These calculated values have been blurred a little, so none is exact

crystal; space group; case; method; remark; result
monoclinic hafnia; #14; lanthanum–fluorine complex (La(Hf)–Fᵢ); approximate HSE06; "the host may rearrange around La_Hf–F_i(+1); a lower state of La_Hf–F_i(+1) may be missing; the host may rearrange around La_Hf–F_i(0)"; transition level ε(+/0) measured from the VBM 0.5 eV
HfZrO4; Pc; C on O's site next to N on O's site, an ordered alloy; approximate HSE06; a level of C_O–N_O may be missing; transition level ε(-/3-) measured from the VBM 2.63 eV
4H-silicon carbide; -; boron–vacancy complex (B(C)–V(Si)); approximate HSE06; "B_C–v_Si(0) can rearrange into a lower defect; B_C–v_Si(-1) can rearrange into a lower defect; B_C–v_Si can rearrange into a lower defect"; transition level ε(0/-) measured from the VBM 1.13 eV
diamond cubic silicon; #227; carbon–sulfur complex (C(Si)–S(Si)); approximate HSE06; -; transition level ε(+/0) measured from the VBM 0.16 eV
alpha-aluminum oxide; #167; nitrogen–hydrogen complex (N(O)–Hᵢ); approximate HSE06; "N_O–H_i(+4) may not be converged; the host may rearrange around N_O–H_i(+4)"; transition level ε(4+/2+) measured from the VBM 0.7 eV
C-type scandia; -; magnesium–zirconium complex (Mg(Sc)–Zr(Sc)); approximate HSE06; -; transition level ε(0/2-) measured from the VBM 5.37 eV